Machine-learning estimates, not calculations

crystal & space group & case & theory & remark & result \\
\hline
monoclinic HfO2 & P21/c & F on O's site next to La on Hf's site & surrogate HSE06 & - & Eb (Fermi level in the middle of the gap, positive means attraction) 0.56 eV \\
baddeleyite (zirconia) & - & Si–P defect pair (Si_Zr–P_O) & surrogate HSE06 & - & Eb (neutral pair from neutral constituents, positive means attraction) 1.66 eV \\
zinc-blende InP & F-43m & Ca on In's site next to Hf on In's site & ML-estimated HSE06 & - & Eb ((Ca_In–Hf_In)^{0} from Ca_In^{-1} + Hf_In^{+1}, positive means attraction) 0.32 eV \\
GaN (gallium nitride) & - & vacancy–Cl defect pair (V_N–Cl_N) & estimated HSE06 & shallow levels aren't counted & charge-state transition level (+1/0) referenced to the VBM 3.13 eV \\